Estimates, from a fitted model

ML-estimated bulk modulus [GPa]
Ta0.36W0.64B: 334
Cr3Ge2 (Pnma): 118
Nd2Si2SnS9: 43.3
cobalt diboride: 255
Rb3Ta6V2S15: 42.4
CoNi0.6Pd0.4P: 187
Ti0.6Ta0.4: 128
Nb0.561Pd0.2745Mo0.0915Co2.073: 221